ML estimates for possibly hypothetical materials.

KTaO3/SrZr0.75Sn0.25O3 on NdScO3(001) / an ML model of a dielectric-dependent hybrid + SOC (remark: this method failed a lab check) / CBM of the second layer relative to the first layer: 2.25 eV
Ac3Al5SnO14 in P321 / ML-r2SCAN / low-frequency dielectric constant: 13.9
SrHI2 in C2/m / ML-r²SCAN+rVV10 / electron band mass: 0.79 m_0
LaCeYSnN<sub>2</sub>O<sub>4</sub> in #24 / ML-r2SCAN / ε<sub>∞</sub> (r2SCAN): 6.16
orthorhombic Pd<sub>3</sub>Te<sub>2</sub>(010)/tetragonal Pb<sub>2</sub>ZrTiO<sub>6</sub>(110) [perovskite (100)] interface / ML-r²SCAN+rVV10 (remark: this method failed a lab check) / work of separation per unit area: 0.96 J/m2
β-W(110)/tetragonal CuGaSe<sub>2</sub>(110) interface / ML-r²SCAN+rVV10 (remark: this method failed a lab check) / work of separation per unit area: 2.85 J/m2
amorphous Si39Ta35Ti23La3 oxide / ML-r²SCAN+rVV10 (remark: a learned potential made the glass) / mass per unit volume: 4.69 g/cc
Y<sub>2</sub>PdAl<sub>3</sub> in #194 / ML-r2SCAN / intraband plasma frequency: 3.41 eV